Machine-learning estimates, not calculations

surrogate DFT-r2SCAN run on 4H-SiC (space group P63mc), vanadium interstitial migration, triply positive finished: migration barrier = 2.72 eV
surrogate r2SCAN run on HfO2, +3 state of P(i), polar orthorhombic finished: hopping barrier for long-range diffusion = 1.41 eV
estimated r2SCAN run on BeO, -1 state of vacancy-assisted As on O sites (with V_O), wurtzite finished: diffusion barrier = 5.11 eV
ML-predicted HSE06 run on Al2O3 (space group R-3c), interstitial Sn diffusion, corundum, charge +2 finished: migration energy = 2.48 eV